Hf₂N₂O (#164) by ML-r2SCAN -> 44 component of the elastic stiffness tensor in Voigt notation 82.4 GPa
Hf2MgTi2CrIr2 (I4/mmm) by ML-r2SCAN -> 44 component of the elastic stiffness tensor in Voigt notation 85.7 GPa